Surrogate-model predictions

Crystal, Theory, Remark, Ideal work of separation [J/m²]
Mo2N (101) [I41/amd] on top of Ta2Ni (211) [I4/mcm], ML-estimated r2SCAN+rVV10, -, 5.76
Pna21 ZnSiN2(010) on I-42m NiSi3P4(100), ML-estimated r2SCAN+rVV10, -, 1.57
Pm-3m HoTl(111) on Pm-3m Ti3InN(111), ML-estimated r2SCAN+rVV10, -, 2.64
Fm-3m ZrN(100) on Fm-3m YSe(100), ML-estimated r2SCAN+rVV10, -, 0.89
NdCd (111) [Pm-3m] on top of Mg3Sb2 (0001) [P-3m1], ML-estimated r2SCAN+rVV10, this method failed a lab check: work of separation, 1.49
Fm-3m HfN(100) on I-42m NiSi3P4(100), ML-estimated r2SCAN+rVV10, this method failed a lab check: work of separation, 1.67
Ca(111) on SrO-ended SrTiO3(001) (cubic perovskite structure), ML-estimated r2SCAN+rVV10, this method failed a lab check: a work of adhesion's change between two substrates, 0.62
Pnma ZrPtGe(001) on R3m GeTe(11-20), ML-estimated r2SCAN+rVV10, this method failed a lab check: work of separation, 1.57